ML estimates (not first-principles results)

Tl2CO3 (space group C2/m), Sn on O's site; ML-r²SCAN with HSE06 band edges (remark: further charges may be stable); E(0/1−) - E_VBM 2.3 eV
GaAlN2 (space group Pmc21), Mg on Al's site; ML-r²SCAN with HSE06 band edges (remark: further charges may be stable); E(0/1−) - E_VBM 0.7 eV
orthorhombic Hf4BeSr23O32 (space group No. 65), oxygen-site vacancy; ML-r²SCAN with HSE06 band edges (remark: further charges may be stable); E(0/1−) - E_VBM 5.0 eV
orthorhombic In5Sb3S3 (space group No. 25), nitrogen replacing sulfur; ML-r²SCAN+rVV10 with HSE06 band edges (remark: further charges may be stable); E(0/1−) - E_VBM 0.1 eV
triclinic Al2Se3 (aluminum selenide) (space group No. 2), aluminum-on-selenium antisite defect; ML-r²SCAN+rVV10 with HSE06 band edges (remark: further charges may be stable); E(0/1−) - E_VBM 2.0 eV
cubic TcMg6O8 (space group No. 225), magnesium-on-technetium antisite defect; ML-DD-RSH-CAM (remark: further charges may be stable); E(0/1−) - E_VBM 2.1 eV
tetragonal ordered Ga0.5Al0.5As (space group No. 115), arsenic-site vacancy; ML-r²SCAN with HSE06 band edges (remark: further charges may be stable); E(0/1−) - E_VBM 1.1 eV
orthorhombic Sc2BaTe4 (space group No. 62), potassium replacing barium; ML-r²SCAN+rVV10 with HSE06 band edges (remark: further charges may be stable); E(0/1−) - E_VBM 0.0 eV
tetragonal AgAlSe2 (silver aluminium selenide) (space group No. 122), silver-site vacancy; ML-r²SCAN with HSE06 band edges (remark: further charges may be stable); E(0/1−) - E_VBM 0.2 eV
triclinic SnZr7O16 (space group No. 1), aluminum replacing tin; ML-r²SCAN with HSE06 band edges (remark: further charges may be stable); E(0/1−) - E_VBM 1.2 eV
tetragonal CuSrTeF (space group No. 129), scandium replacing strontium; ML-DD-RSH-CAM (remark: further charges may be stable); E(0/1−) - E_VBM 2.4 eV
monoclinic Ga4Mg2S7O (space group No. 14), gallium-site vacancy; ML-DD-RSH-CAM (remark: further charges may be stable); E(0/1−) - E_VBM 2.0 eV
monoclinic NbPmO4 (space group No. 13), niobium-on-promethium antisite defect; ML-hybrid DFT (HSE06) (remark: further charges may be stable; 4f levels left out); E(0/1−) - E_VBM 4.5 eV
orthorhombic Cu2BaSe2 (space group No. 62), hydrogen interstitial defect; ML-hybrid DFT (HSE06) (remark: further charges may be stable); E(0/1−) - E_VBM 0.8 eV
In2TeSe2 (space group I41md), Se vacancy; ML-hybrid DFT (HSE06) (remark: further charges may be stable); E(0/1−) - E_VBM 1.8 eV
MgWO4 (space group P2/c), Cl on O's site; ML-r²SCAN with HSE06 band edges (remark: further charges may be stable); E(0/1−) - E_VBM 4.4 eV
triclinic CaGe2O5, calcium-site vacancy; ML-r²SCAN with HSE06 band edges (remark: further charges may be stable); E(0/1−) - E_VBM 1.2 eV
orthorhombic ordered Cd0.25Zn0.75Te (space group No. 31), lithium replacing zinc; ML-r²SCAN+rVV10 with HSE06 band edges (remark: further charges may be stable); E(0/1−) - E_VBM 0.1 eV
orthorhombic ThAgRbTe3 (space group No. 39), silver-on-rubidium antisite defect; ML-r²SCAN+rVV10 with HSE06 band edges (remark: further charges may be stable); E(0/1−) - E_VBM 1.6 eV
orthorhombic C3H5N (space group No. 62), nitrogen-site vacancy; ML-hybrid DFT (HSE06) (remark: further charges may be stable); E(0/1−) - E_VBM 4.9 eV
tetragonal PrOBr (praseodymium oxybromide) (space group No. 129), bromine-site vacancy; ML-hybrid DFT (HSE06) (remark: further charges may be stable; 4f levels left out); E(0/1−) - E_VBM 4.9 eV
orthorhombic GaTlNaSbTe2O2 (space group No. 36), tellurium-on-gallium antisite defect; ML-r²SCAN+rVV10 with HSE06 band edges (remark: further charges may be stable); E(0/1−) - E_VBM 0.6 eV
orthorhombic Sr2TiO4 (strontium orthotitanate) (space group No. 62), cobalt replacing oxygen; ML-hybrid DFT (HSE06) (remark: further charges may be stable); E(0/1−) - E_VBM 4.4 eV
orthorhombic WLu2O6 (space group No. 19), iridium replacing oxygen; ML-r²SCAN with HSE06 band edges (remark: further charges may be stable); E(0/1−) - E_VBM 3.3 eV
orthorhombic SiPu3O8 (space group No. 71), plutonium-site vacancy; ML-r²SCAN with HSE06 band edges (remark: further charges may be stable); E(0/1−) - E_VBM 0.8 eV
triclinic K2GeSe3 (space group No. 2), nitrogen replacing selenium; ML-r²SCAN+rVV10 with HSE06 band edges (remark: further charges may be stable); E(0/1−) - E_VBM 1.2 eV
tetragonal HoAsO4 (holmium arsenate) (space group No. 141), molybdenum replacing arsenic; ML-r²SCAN with HSE06 band edges (remark: further charges may be stable; 4f levels left out); E(0/1−) - E_VBM 5.3 eV
orthorhombic Sr2PN3 (space group No. 63), sodium replacing strontium; ML-DD-RSH-CAM (remark: further charges may be stable); E(0/1−) - E_VBM 0.6 eV
monoclinic Al2TeS2 (space group No. 9), aluminum-site vacancy; ML-hybrid DFT (HSE06) (remark: further charges may be stable); E(0/1−) - E_VBM 1.1 eV
lapieite (NiCuSbS3), ruthenium replacing antimony; ML-r²SCAN with HSE06 band edges (remark: further charges may be stable); E(0/1−) - E_VBM 0.8 eV
calcium ferrite-type strontium scandate, nitrogen replacing oxygen; ML-hybrid DFT (HSE06) (remark: further charges may be stable); E(0/1−) - E_VBM 1.9 eV
rhombohedral NdCsTeSe (space group No. 160), tellurium-on-neodymium antisite defect; ML-DD-RSH-CAM (remark: further charges may be stable; 4f levels left out); E(0/1−) - E_VBM 1.3 eV